Machine-learning estimates for possibly hypothetical materials.

amorphous Ta–Hf–Te (28 at.% Ta, 6 at.% Hf and 66 at.% Te) by ML-r2SCAN with HSE06's shift (remark: a learned potential made the glass; this method failed a lab check) => estimated Tauc gap 1.43 eV
orthorhombic MoPd2 (013) in No. 71 by ML-RPBE => work function 4.68 eV
monoclinic Sr3Pt3Si in No. 12 by ML-DFT (r2SCAN) => plasma frequency 2.76 eV
ErY2Ni4Cu2 in P3121 by ML-DFT (r2SCAN) => plasma frequency 2.76 eV